Calculated results with some random noise added

{"formula": "3C-SiC", "case": "arsenic interstitial migration, charge state +1, unpaired electrons: 2", "xc": "approximate hybrid DFT (HSE06)", "remark": "If the spin changes on the way, to 0 unpaired electrons, the barrier in r2SCAN could be as low as 3.18 eV; If the spin changes on the way, to 0 unpaired electrons, the barrier in HSE06 could be as low as 3.10 eV", "E_mig for 3D diffusion [eV]": 3.26}
{"formula": "SnO2", "sg": "P42/mnm", "case": "Zn migration by the interstitial mechanism, rutile, charge +2", "xc": "approximate DFT (r2SCAN)", "remark": "The lowest form's or the saddle's largest moves, in the smaller cell and then in HSE06, add up to over 0.8 Å, so HSE06's value is less sure", "barrier to migration in the [0 0 1] direction [eV]": 0.28}
{"formula": "zircon-type ZrSiO4", "case": "palladium interstitial migration, charge state +2", "xc": "approximate hybrid DFT (HSE06)", "barrier to migration in the [0 0 1] direction [eV]": 1.29}
{"formula": "bixbyite In2O3", "case": "vacancy-assisted diffusion of substitutional boron on indium sites, charge state -3", "xc": "approximate DFT (r2SCAN)", "E_mig for 3D diffusion [eV]": 2.1}
{"formula": "monoclinic ZrO2", "case": "copper interstitial migration, charge state +1", "xc": "approximate DFT (r2SCAN)", "(1 0 0) in-plane migration barrier [eV]": 1.59}
{"formula": "rhombohedral LiTaO3", "case": "fluorine interstitial migration, charge state +1", "xc": "approximate DFT (r2SCAN)", "remark": "The r2SCAN search in 80 sites also met a path whose top is at only about 2.2 eV; At the highest saddle the closed shell isn't the lowest electronic state", "E_mig for 3D diffusion [eV]": 2.98}
{"formula": "hexagonal BN", "case": "chromium interstitial migration, charge state +1, unpaired electrons: 5", "xc": "approximate DFT (r2SCAN)", "(0 0 1) in-plane migration barrier [eV]": 0.74}
{"formula": "zinc-blende AlAs", "case": "beryllium interstitial migration, charge state +2", "xc": "approximate hybrid DFT (HSE06)", "E_mig for 3D diffusion [eV]": 1.5}